Surrogate-model predictions

BaNiAlF7 [No. 9]
functional: ML-r²SCAN+U and HSE06
maximum thickness-mode electromechanical coupling coefficient k_t²: 0.98 %

RbPt2S3 [No. 166]
functional: ML-r²SCAN+rVV10 and r²SCAN
sum of infrared (IR) band intensities: 424 km/mol

Ca3CuSi3 [C2/m]
functional: ML-r2SCAN
elastic constant C13: 29 GPa

SnAs2S6 [R3]
functional: ML-HSE06
electronic polarizability volume: 31.8 Å³ per formula unit

Na2(OH)I [No. 11], point defect Vac_I^{0}, I-rich growth conditions
functional: ML-r2SCAN
change in net magnetic moment: 0.97 μB

Mg6HfO8 [C2/m]
functional: ML-HSE06
volume: 10.5 A^3/atom

Co6P [No. 63]
functional: ML-r2SCAN
μ_0M: 1.505 T

TiBiSbRu2O8 [No. 36]
functional: ML-r²SCANh, of the electrons alone, at long wavelengths
optical birefringence: 0.198